Estimated by a model fitted to DFT

Compound; Theory; Remark; Result
bcc Nb (110) on orthorhombic SrZrO3 (001); ML-predicted r2SCAN+rVV10; this method failed a lab check: work of separation; work of separation per unit area 2.06 J/m²
tetragonal Ga2AsP (112) [zincblende (110)] on rhombohedral LaAlO3 (01-12); ML-predicted r2SCAN+rVV10; -; work of separation per unit area 1.33 J/m²
NaCl-type LaBi (100) on cubic BAs (100); ML-predicted r2SCAN+rVV10; this method failed a lab check: work of separation; work of separation per unit area 1.37 J/m²
rhombohedral AlF3 (0001) on rhombohedral RbHoSe2 (10-14); ML-predicted r2SCAN+rVV10; -; work of separation per unit area 0.57 J/m²
Pt (111) in contact with TaSi2 (11−21); ML-predicted r2SCAN+rVV10; this method has passed no lab check, and failed one on pairs that react; interface separation energy 4.84 J/m²
R-3 BaSnF6(11-20) on I4/mmm SrO2(001); ML-predicted r2SCAN+rVV10; -; work of separation per unit area 0.48 J/m²
I41md NbAs(001) on Pm-3m CsHgF3(100); ML-predicted r2SCAN+rVV10; this method failed a lab check: work of separation; work of separation per unit area 4.41 J/m²
tetragonal TiH2 (101) on cubic LiBr (110); ML-predicted r2SCAN+rVV10; this method failed a lab check: work of separation; work of separation per unit area 0.32 J/m²
P63/mmc Ti(10-10) on Fd-3m ScNi2(111); ML-predicted r2SCAN+rVV10; -; work of separation per unit area 4.99 J/m²
Pm-3m TmTl(110) on Cmc21 Gd3GaO6(110); ML-predicted r2SCAN+rVV10; this method failed a lab check: work of separation; work of separation per unit area 1.67 J/m²
hexagonal Ru (0001) on trigonal PtSe2 (0001); ML-predicted r2SCAN+rVV10; -; work of separation per unit area 1.97 J/m²
Pbcn Mo2C(101) on Fm-3m Rh(111); ML-predicted r2SCAN+rVV10; -; work of separation per unit area 4.58 J/m²
B2 VTc (111) on hexagonal Li3P (10-10); ML-predicted r2SCAN+rVV10; this method failed a lab check: work of separation; work of separation per unit area 2.39 J/m²
I4/mcm TlInSe2(211) on Fm-3m SrF2(110); ML-predicted r2SCAN+rVV10; -; work of separation per unit area 0.41 J/m²
hexagonal Sr (0001) on L12 Ni3Si (111); ML-predicted r2SCAN+rVV10; -; work of separation per unit area 2.33 J/m²
P63/mmc CuS(0001) on Pm-3m ScRh3(110); ML-predicted r2SCAN+rVV10; -; work of separation per unit area 2.62 J/m²